Estimated by a model fitted to DFT

| Formula | System | Functional | Remark | Location of ε(-2/-4) above the valence band edge [eV] |
|---|---|---|---|---|
| monoclinic HfO2 | one Y atom in place of a host Hf atom directly beside a single N interstitial | surrogate HSE06 | shallow levels aren't counted | 3.91 |